AuSn15S16 (space group R3m) by ML-r2SCAN+rVV10 → elastic shear modulus 16.3 GPa
trigonal Na$_2$Y$_3$AlIr$_4$S$_9$ (space group P3, #143), Vac$_{Na}$ center by ML-r2SCAN with HSE06 band edges (remark: further charges may be stable) → ε(0/−1) − E$_v$ 0.11 eV